Learned estimates of DFT results for real and hypothetical materials (not calculations):

With ML-DD-RSH-CAM, we obtain for interstitial H in LuVO4 (space group I41/a) (remark: further charges may be stable) a (+1/0) donor level above the valence band of 2.53 eV.

With ML-r²SCAN+rVV10 with HSE06 band edges, we obtain for substitutional Ni on the W site in WMoS4 (space group Cmm2) (remark: further charges may be stable) a (+1/0) donor level above the valence band of 0.10 eV.

Calculations on P on Al's site in Al7ZnSbP7 (space group P2/m) with ML-HSE06 (remark: further charges may be stable) yield a (+1/0) donor level above the valence band of 0.62 eV.

Calculations on a N vacancy in InGa3N4 (space group P6_3mc) with ML-DD-RSH-CAM (remark: further charges may be stable) yield a (+1/0) donor level above the valence band of 2.47 eV.

Calculations on substitutional Ge on the N site in Zn2VN3 (space group Cmc2_1) with ML-HSE06 (remark: further charges may be stable) yield a (+1/0) donor level above the valence band of 1.25 eV.

Calculations on substitutional Ca on the Sb site in ScPdSb (space group F-43m) with ML-r²SCAN with HSE06 band edges (remark: further charges may be stable) yield a (+1/0) donor level above the valence band of 0.01 eV.

Calculations on an O vacancy in yttrium orthoaluminate (space group R-3c) with ML-r²SCAN with HSE06 band edges (remark: further charges may be stable) yield a (+1/0) donor level above the valence band of 4.11 eV.

With ML-HSE06, we obtain for F on Se's site in Nd3ONSe2 (space group C2/m) (remark: further charges may be stable; 4f levels left out) a (+1/0) donor level above the valence band of 2.71 eV.

Calculations on Mn on Hf's site in LuHf2ScTl2Se8 (space group P63) with ML-r²SCAN with HSE06 band edges (remark: further charges may be stable) yield a (+1/0) donor level above the valence band of 0.01 eV.

Calculations on a native O interstitial in Rh2O3(II)-type chromia with ML-HSE06 (remark: further charges may be stable) yield a (+1/0) donor level above the valence band of 0.73 eV.

Calculations on an O vacancy in SrRa4O5 (space group C2/m) with ML-HSE06 (remark: further charges may be stable) yield a (+1/0) donor level above the valence band of 3.33 eV.

With ML-r²SCAN with HSE06 band edges, we obtain for Co on Ga's site in Sr5Ga6O14 (space group P21/c) (remark: further charges may be stable) a (+1/0) donor level above the valence band of 1.61 eV.